Approximate values from a learned model for real and hypothetical materials (not first-principles results)

When the (10-10) trigonal HfZr2Si3 surface (No. 164) is calculated with ML-r²SCAN, the surface formation energy is 1.93 J/m².

We ran ML-r²SCAN on Ag6InF12 (R-3) and found that its G-modulus is 11.7 GPa.

When amorphous Si50Al50 oxide is calculated with ML-r²SCAN (remark: a learned potential made the glass), the static dielectric constant is 5.65.

When cobalt-boron-oxygen glass (11 at.% Co, 22 at.% B and 67 at.% O) is calculated with ML-r²SCAN (remark: a learned potential made the glass), the formation energy per atom is -2.11 eV/atom.

When a phosphorus-for-oxygen substitution (P_{O}) in alpha-B6O is calculated with ML-r2SCAN with HSE06 band edges (remark: further charges may be stable), the ε(0/−) − E_v is 2.06 eV.

When cubic NiRh2Te4 (No. 227) is calculated with ML-r²SCAN, the formation energy is -0.37 eV/atom.

When strontium titanate (100) (Pm-3m) on germanium telluride (11-20) (R3m) is calculated with ML-r2SCAN+rVV10 with HSE06 band edges, the valence band offset (film relative to the substrate) is -2.67 eV.

When a samarium oxysulfide (0001) (P-3m1)/molybdenum disilicide (001) (I4/mmm) stack is calculated with ML-r2SCAN+rVV10 (remark: this method failed a lab check), the work of interfacial separation is 1.48 J/m².

We ran ML-r2SCAN+D3 on germanium-arsenic-antimony-selenium glass (14 at.% Ge, 69 at.% As, 10 at.% Sb and 7 at.% Se) (remark: a learned potential made the glass) and found that its formation energy per atom is 0.03 eV/atom.

We ran ML-r²SCAN on ScIn4CuNi3Pd4 (F-43m) and found that its formation energy is -0.41 eV/atom.

We ran ML-r²SCAN on rhombohedral HfAl8C7 (No. 166) and found that its bulk modulus B_0 is 181 GPa.

We ran ML-r2SCAN+rVV10 on monoclinic TlCeBr4 (No. 12) and found that its average electron effective mass is 23.7 m0.

We ran ML-r²SCAN on hexagonal Sc2Ti3B10 (No. 191) and found that its G-modulus is 244 GPa.

When rhombohedral SrMgSe2 (No. 166) is calculated with ML-HSE, the estimated band gap E_g is 3.09 eV.

When orthorhombic SrYGa (No. 63) is calculated with ML-r²SCAN, the unscreened plasma frequency is 2.36 eV.

When amorphous Y51Sr39W10 oxide is calculated with ML-r2SCAN+rVV10 (remark: a learned potential made the glass), the Young modulus is 76 GPa.

When the (001) monoclinic Ba8Au2P surface (No. 12) is calculated with ML-r²SCAN, the electron work function is 2.36 eV.

When the (100) monoclinic Cu3(AsO4)2 surface (No. 14) (from the bulk band edges) is calculated with ML-HSE, the ionisation energy is 8.03 eV.

We ran ML-HSE on LTT La2CoO4 and found that its estimated band gap E_g is 3.12 eV.

We ran ML-r2SCAN+rVV10 on a neutral I vacancy in Tl6PbI8 (R-3) (I-rich) and found that its E_form is 2.70 eV.

When the (100) tetragonal Pd4ClHg3 surface (No. 123) is calculated with ML-r²SCAN, the surface formation energy is 0.69 J/m².

When orthorhombic ordered PbHf0.2Ti0.8O3 (No. 35) is calculated with ML-HSEsol, the formation energy is -2.49 eV/atom.

We ran ML-r2SCAN with HSE06's shift on amorphous Co69B31 oxide (remark: a learned potential made the glass; this method failed a lab check) and found that its estimated Tauc band gap is 3.88 eV.

We ran ML-r2SCAN+U+rVV10 on Fr2NaMoBr6 (Fm-3m) and found that its hole effective mass is 2.53 m0.